Learned estimates of DFT results (not simulated directly):

Q: What does ML-r2SCAN give for Ti5Ag4Pd9Pt6 in P-62m, hexagonal?
A: The bare plasma frequency ωpl is 2.8 eV.

Task: estimate the ML-HSE06 with spin-orbit coupling where it matters, over all directions result for K2NaTa3O9 in Pm-3m (carriers: electrons).
Answer: me* 0.4 m_0

Task: estimate the ML-r2SCAN+rVV10 result for amorphous Zn87Pd13 oxynitride with 55% N (remark: a learned potential made the glass).
Answer: formation energy per atom (E_form) -0.7 eV/atom

Task: estimate the ML-r2SCAN result for La2FePt3As4 in P-4m2, tetragonal.
Answer: bare plasma frequency ωpl 2.4 eV

Q: What does ML-r2SCAN+rVV10 give for Co(0001)/BiOCl monolayer?
A: The energy per unit area to separate the interface into unrelaxed slabs is 0.5 J m-2.

Task: estimate the ML-r2SCAN with HSE06 band edges result for the interface between Pd2Si and c-BN(110) (remark: this method failed a lab check).
Answer: electron Schottky barrier 2.6 eV

Q: What does ML-r2SCAN give for TiN4 in C2/m, monoclinic?
A: The predicted band-gap energy is 0.0 eV.

Q: What does ML-r2SCAN give for Sr3ScZn8 in R3m, rhombohedral?
A: The bare plasma frequency ωpl is 4.1 eV.

Task: estimate the ML-r2SCAN+rVV10 result for Te-Zr glass (14 at.% Zr, balance Te) (remark: a learned potential made the glass).
Answer: formation energy per atom (E_form) -0.1 eV/atom

Task: estimate the ML-HSE06 result for LiUNbO6 in P21/c.
Answer: high-frequency dielectric constant 4.1

Q: What does ML-r2SCAN+rVV10 give for Ag/Cd site exchange in AgCd2AlTe4 in I-42m, tetragonal (charge: 0)?
A: The swap energy ΔE_swap for two nearby atoms is 0.2 eV.

Q: What does ML-r2SCAN give for Al2InAu2 in C2/m, monoclinic?
A: The bare plasma frequency ωpl is 6.4 eV.

Task: estimate the ML-r2SCAN result for tantalum silicon germanium tungsten oxide glass (Si/(Ta+Si+Ge+W) = 0.13, Ge/(Ta+Si+Ge+W) = 0.11, W/(Ta+Si+Ge+W) = 0.08) (remark: a learned potential made the glass).
Answer: low-frequency dielectric constant 14

Task: estimate the ML-r2SCAN result for Co-B-Cr-Al glass (40 at.% B, 12 at.% Cr and 7 at.% Al, balance Co) (remark: a learned potential made the glass; the modulus is about 15% above a fully relaxed glass's).
Answer: modulus of elasticity 219 GPa

Task: estimate the ML-r2SCAN result for ErNbSi2AgPt8 in P3m1, trigonal (remark: 4f levels left out).
Answer: predicted band-gap energy 0.0 eV

Task: estimate the ML-r2SCAN result for Zn3MnSe4(110) in P-43m, cubic.
Answer: ionization potential (IP) 5.9 eV

Task: estimate the ML model of a dielectric-dependent hybrid+SOC result for Ca0.5Pb0.5Sn0.75Ti0.25O3/SrHfO3 on SrTiO3(001) (remark: this method failed a lab check).
Answer: conduction band offset (SrHfO3 relative to Ca0.5Pb0.5Sn0.75Ti0.25O3) 1.2 eV

Q: What does ML-r2SCAN give for non-crystalline Co-P-Fe (13 at.% P and 4 at.% Fe, balance Co) (remark: a learned potential made the glass; the modulus is about 15% above a fully relaxed glass's)?
A: The modulus of elasticity is 158 GPa.

Q: What does ML-r2SCAN+rVV10 give for Ca8NiBi3H12 in P6_3mc, hexagonal?
A: The ΔEf is -0.7 eV/atom.

Task: estimate the ML-r2SCAN+rVV10 result for the cubic SrS(100)/cubic CaS(100) interface (remark: this method failed a lab check).
Answer: work of interfacial separation 0.7 J m-2

Q: What does ML-r2SCAN+rVV10 with HSE06 band edges give for hexagonal WSe2(0001) with a rock-salt LiI(100) overlayer?
A: The valence band offset (LiI relative to WSe2) is -1.1 eV.

Task: estimate the ML-G0W0 with spin-orbit coupling result for Al8SiSnSb2Te6 in Pmn21.
Answer: predicted band-gap energy 1.7 eV

Q: What does ML-r2SCAN+rVV10 with HSE06 band edges give for kesterite Cu2ZnGeTe4(001) with an orthorhombic LiC(011) overlayer?
A: The valence band offset (LiC relative to Cu2ZnGeTe4) is -2.8 eV.

Q: What does ML-r2SCAN give for amorphous Ti55As31Ta14 oxide (remark: a learned potential made the glass)?
A: The formation energy per atom (ΔEf) is -2.5 eV/atom.

Q: What does ML-r2SCAN give for ScTi9N9 in P-31m, trigonal (remark: without LO-TO splitting)?
A: The ω_max(Γ) is 629 cm-1.

Task: estimate the ML-r2SCAN+rVV10 result for Au(100)/BiOI monolayer.
Answer: energy per unit area to separate the interface into unrelaxed slabs 0.5 J m-2

Q: What does ML-r2SCAN+U+rVV10 give for the (3-1-21) surface of Sr2AgRuO6 in R3?
A: The ionization potential (IP) is 5.4 eV.

Q: What does an ML model of the study of adsorption in HSE06+D4 (starting from r2SCAN+rVV10's structures) give for the (001) surface of Rb4K4Pt in I4/m?
A: The adsorption energy E_ads of CO calculated using HSE06 with the D4 dispersion correction is -0.8 eV.

Q: What does ML-HSE06 give for RbNaMoF6 in P-31c, trigonal?
A: The high-frequency dielectric constant is 1.9.

Q: What does ML-r2SCAN give for the (10-12) surface of SrY12S19 in P63/mmc?
A: The ionization potential (IP) is 4.9 eV.

Task: estimate the ML-r2SCAN+rVV10 result for In(101)/MoS2 monolayer.
Answer: energy per unit area to separate the interface into unrelaxed slabs 0.5 J m-2

Q: What does ML-r2SCAN+rVV10 give for Te-Ga glass (9 at.% Ga, balance Te) (remark: a learned potential made the glass)?
A: The density ρ is 5.6 g/cm3.